Output of a DFT surrogate for known or invented materials (not first-principles results)

crystal	symmetry	method	result
HfRh6Sb	P4/mmm	ML-r2SCAN, quasi-harmonic to first order	average linear CTE at 300 K (r2SCAN) 9.2 10⁻⁶/K
Co48Si23C	Pm	ML-r²SCAN	average linear thermal expansion coefficient at 300 K 10.6 10⁻⁶/K
Ca7B2	P31m	ML-r2SCAN, quasi-harmonic to first order	average linear CTE at 300 K (r2SCAN) 17.3 10⁻⁶/K
Sc6ZnAs2Au3	R3	ML-r2SCAN, quasi-harmonic to first order	average linear CTE at 300 K (r2SCAN) 12.8 10⁻⁶/K
Ca5Cd3O8	R-3m	ML-r²SCAN	average linear thermal expansion coefficient at 300 K 12.1 10⁻⁶/K
NiMnPdS4	Imma	ML-r2SCAN, quasi-harmonic to first order	average linear CTE at 300 K (r2SCAN) 9.9 10⁻⁶/K
MnIn3Fe6Ru2	P-1	ML-r²SCAN	average linear thermal expansion coefficient at 300 K 12.4 10⁻⁶/K
Ca2B4S7O	P2/c	ML-r2SCAN, quasi-harmonic to first order	average linear CTE at 300 K (r2SCAN) 12.3 10⁻⁶/K
In2SiSe5	Pnma	ML-r2SCAN, quasi-harmonic to first order	average linear CTE at 300 K (r2SCAN) 13.0 10⁻⁶/K
Cu5Ag5SnSb	Cc	ML-r2SCAN, quasi-harmonic to first order	average linear CTE at 300 K (r2SCAN) 21.6 10⁻⁶/K
Ba9ZrAl2Zn4	Pm	ML-r2SCAN, quasi-harmonic to first order	average linear CTE at 300 K (r2SCAN) 18.2 10⁻⁶/K
ZnInGaO4	R3m	ML-r2SCAN, quasi-harmonic to first order	average linear CTE at 300 K (r2SCAN) 5.5 10⁻⁶/K
BaCr2O4	Pmmn	ML-r2SCAN+U	average linear thermal expansion coefficient at 300 K 6.8 10⁻⁶/K
ZrTiSb2	P2_1	ML-r²SCAN	average linear thermal expansion coefficient at 300 K 10.5 10⁻⁶/K
Li4TaNb3O12	R3	ML-r²SCAN	average linear thermal expansion coefficient at 300 K 12.3 10⁻⁶/K
MgCd7O8	Cm	ML-r²SCAN	average linear thermal expansion coefficient at 300 K 3.0 10⁻⁶/K